None of the values below was calculated or measured; each is a machine-learned estimate of what the named method would yield. Some random noise has been added.

The ML-r²SCAN segregation energy per dopant atom for Nb on SiGe(110) with an extra Ta atom between lattice sites at the interface (remark: an idealized interface) is -2.9 eV.
If ML-r²SCAN is used for Zn occupying one Ge site placed at the Ni3Ge-on-Ge(001) interface (remark: an idealized interface), the resulting best-site segregation energy (interface minus semiconductor interior) is -0.32 eV.
The ML-r²SCAN value of the best-site segregation energy (interface minus semiconductor interior) for the Yb/Ge(110) interface with an interstitial Au atom (remark: an idealized interface) is -2.68 eV.
Method: ML-r²SCAN; property: segregation energy (minimum dopant energy over interface sites minus its energy within the semiconductor); structure: an interface between Rh2Ge (Co2Si type) and Si(001) containing interstitial vanadium (remark: an idealized interface); value: -2.2 eV.
Method: ML-r²SCAN; property: dopant segregation energy (best interface site relative to the semiconductor interior, negative if the interface is preferred); structure: the Zr interstitial at the interface between Sc3Si5 and Ge(001) (remark: an idealized interface); value: -2.1 eV.
Question: For Zn on a host lattice site at the interface that SiGe(001) forms with Ru2Si (remark: an idealized interface), what is the segregation energy in ML-r²SCAN? Answer: -1.0 eV.
For a substitutional Sb atom sitting between the Cu (fcc) film and the Si(110) surface (remark: an idealized interface), ML-r²SCAN gives the minimum segregation energy (interface minus semiconductor interior, at the most favourable site) as -0.7 eV.
The short answer is that the ML-r²SCAN dopant segregation energy for Co at an interstitial site located at the Si(110)/Ru boundary (remark: an idealized interface) is about -3.2 eV.
Note that the ML-r²SCAN segregation energy (energy change on moving the dopant from inside the semiconductor to its most stable interface site) for the Sn-on-Si substitution at the junction of NiGe and Si(001) (remark: an idealized interface) is about -0.88 eV.
